These calculated values have been blurred a little, so none is exact

GaSb [F4̄3m, #216], La diffusing interstitially, zinc-blende, q=+3; approximate r²SCAN; barrier to long-range migration in three dimensions: 2.36 eV
baddeleyite-type HfO₂, Nb atom occupying a Hf lattice site adjacent to a missing O atom; approximate HSE06; (3-/2-) level relative to the valence band maximum: 5.77 eV
bixbyite In2O3 [Ia-3], F on O's site next to Hf on In's site; approximate HSE06; complex binding energy for Fermi energy at the conduction band edge (positive = bound): -0.48 eV
Si [Fd-3m], Cr migration by the interstitial mechanism, diamond-cubic, charge +1, unpaired electrons: 5; approximate r²SCAN; barrier to long-range migration in three dimensions: 0.1 eV
BN [F-43m], O on N's site next to Si on B's site; approximate HSE06; (0/2+) level relative to the valence band maximum: 3.8 eV
alpha-Al₂O₃ [R3̄c, #167], La atom occupying an Al lattice site adjacent to a Mg atom occupying an Al lattice site; approximate HSE06; (1-/0) level relative to the valence band maximum: 1.15 eV
alpha-quartz SiO₂ [P3₂21, #154], C atom occupying an O lattice site adjacent to the Cu interstitial; approximate HSE06; complex binding energy for (C_O–Cuᵢ)²⁺ formed from C_O¹⁺ + Cuᵢ¹⁺ (positive = bound): 0.14 eV
ZrN [Fm3̄m, #225], diffusion of the Mn_Zr-v_Zr complex, rock-salt; approximate r²SCAN (remark: The lowest form has the vacancy as far from the guest as the definition allows, so they may repel, and be kept together only by the definition); barrier to long-range migration in three dimensions: 3.26 eV